Machine-learning estimates (not first-principles results):

Formula  Symmetry  Theory  A^U
Nb3V5Ni2Te20  C2/c  ML-r2SCAN+rVV10  1.53
Ba2ZnGeIn4  Amm2  ML-r2SCAN  0.48
ordered Ba3.5Sr3.5Al2B2S13  P-1  ML-r2SCAN+rVV10  0.258
LaNi2ZnAl  I-4m2  ML-r2SCAN  1.78
LaHfPd  I4mm  ML-r2SCAN+rVV10  0.59
Ba7PbO8  R3m  ML-r2SCAN  0.179
CoPt2Cu  R-3m  ML-r2SCAN  1.12
PdCF6  P2_1/c  ML-r2SCAN  3.2
CaNiSn  Pnma  ML-r2SCAN  0.54
TaSAl2  P4/mmm  ML-r2SCAN  1.79
La2Cr15Si6SnIr4  P-4m2  ML-r2SCAN  0.089
Bi4Sc2S9  P-3c1  ML-r2SCAN+rVV10  0.265
Ca4SiP4  P4_2/nmc  ML-r2SCAN  0.201
Co7Zn4Si  C2/m  ML-r2SCAN  2.08
Ca5Pd2Ga  I4/mcm  ML-r2SCAN  0.31
Pt2AgGe  R-3m  ML-r2SCAN  1.84